Properties predicted by machine learning:

Within ML-r2SCAN+rVV10, bilayer TaCoTe2 (remark: this method failed a lab check) is found to have a work of separation W$_{sep}$ of 0.37 J m-2.
Within ML-r2SCAN meta-GGA, the orthorhombic Mo$_2$FeK$_3$O$_9$ (131) surface (Cmcm) (from the bulk band edges) is found to have an ionization potential (IP) of 6.5 eV.
Within ML-r2SCAN meta-GGA, cubic In$_2$Ir (Fm$\bar{3}$m) is found to have a room-temperature resistivity of 10 μΩ·cm.
RhPb$_2$/ZnO(0001) was studied in ML-r2SCAN with HSE06 band edges (remark: this method failed a lab check), where its E$_c$ − E$_F$ at the interface equals -0.5 eV.
the triclinic Ni$_3$ZrGd$_4$O$_{16}$ (001) surface (P$\bar{1}$) was studied in ML-RPBE, where its DFT (RPBE) adsorption energy for Cl* equals 0.3 eV.
Ta(110) on SrO(110) (rock salt structure) was studied in ML-r2SCAN+rVV10 with HSE06 band edges, where its E$_c$ − E$_F$ at the interface equals 0.5 eV.
the 4H-SiC–amorphous Er$_2$Be$_2$O$_5$ interface was studied in ML-r2SCAN with hybrid band edges (remark: a learned potential made the glass; this method failed a lab check; 4f levels left out), where its conduction-band offset (Er$_2$Be$_2$O$_5$ minus 4H-SiC) equals 0.8 eV.
Within ML-r2SCAN meta-GGA, La3Fe7B2 (R-3m) (remark: without LO-TO splitting) is found to have a highest optical phonon frequency at Γ of 519 cm^-1.
Within ML-r2SCAN+rVV10, the Cs$_2$HgO$_2$(001)/Y$_3$Ge$_5$(011) interface (remark: this method failed a lab check) is found to have a W$_{sep}$ of 0.6 J m-2.
Within ML-r2SCAN+rVV10, P63mc ZnO(10-10) on P4/mmm Ba2Nb5O9(001) (remark: this method failed a lab check) is found to have a W$_{sep}$ of 1.7 J m-2.
cesium cadmium titanium chloride (CsCdTiCl6) (C2) was studied in ML-HSE06 hybrid DFT, where its predicted energy band gap equals 2.9 eV.
tetragonal SnAlAu$_2$K (P4/nmm) was studied in ML-HSE06 hybrid DFT, where its predicted energy band gap equals 0.0 eV.
An Ag$_\text{Ca}$ center in triclinic AgCa$_4$Li$_3$Sb$_4$ (P$\bar{1}$) was studied in ML-r2SCAN+rVV10 with HSE06 band edges (remark: further charges may be stable), where its (0/-1) level relative to the valence band maximum equals 0.0 eV.
dolomite-type MgSnB$_2$O$_6$ was studied in ML-DD-r2SCANH with spin-orbit coupling, where its predicted energy band gap equals 7.7 eV.
amorphous Zn66Cr34 oxide was studied in ML-r2SCAN meta-GGA (remark: a learned potential made the glass), where its low-frequency dielectric constant equals 14.
Fe(110) on lithium niobate-type LiNbO$_3$(11$\bar{2}$0) was studied in ML-r2SCAN+rVV10 with HSE06 band edges, where its E$_c$ − E$_F$ at the interface equals 0.9 eV.
The (010) surface of AlSeI (Pca21) was studied in ML-r2SCAN+rVV10, where its ionization potential (IP) equals 6.5 eV.
tetragonal Ag$_5$Fe$_{10}$Al$_8$Ta$_2$Mg (I4/mmm) was studied in ML-r2SCAN meta-GGA, where its E$_{form}$ equals -0.1 eV atom⁻¹.
Within ML-r2SCAN+rVV10, CsK3Na8Sb4 (P2) is found to have a predicted energy band gap of 1.0 eV.
Within ML-r2SCAN+rVV10, monoclinic Sc$_2$Te$_2$Mo$_3$S$_{10}$ (C2/c) is found to have a predicted energy band gap of 0.7 eV.
the BaTiO$_3$/LaGaO$_3$ interface, strained to Ba$_{0.5}$Sr$_{0.5}$Sn$_{0.5}$Ge$_{0.5}$O$_3$ (001) was studied in an ML model of a dielectric-dependent hybrid with spin–orbit coupling (remark: this method failed a lab check), where its valence-band offset (BaTiO$_3$ minus LaGaO$_3$) equals 0.3 eV.
tetragonal MnZrSi$_2$ (P4/nmm) was studied in ML-r2SCAN meta-GGA, where its bare plasma frequency ω$_{pl}$ equals 2.4 eV.
A dilute Sc solute in In (I4/mmm) was studied in ML-r2SCAN meta-GGA, where its enthalpy of dissolution of the solute from its elemental form equals -0.9 eV.
Within ML-r2SCAN with HSE06's shift, amorphous Bi81Y19 oxynitride with 46% N (remark: a learned potential made the glass; this method failed a lab check) is found to have a predicted Tauc band gap of 2.1 eV.